formula; method; interface dipole potential step ΔV [eV]
Fd-3m ZnAl2O4(110)/C2/c BiVO4(010); ML-r²SCAN+rVV10; 0.27